# Output of a DFT surrogate for real and hypothetical materials (not simulated directly)

When Er<sub>2</sub>Ir<sub>3</sub>Ge (erbium iridium germanide) in R-3m is calculated with ML-DFT (r2SCAN), the electronic density of states at the Fermi level N(E<sub>F</sub>) is 0.59 per eV per atom.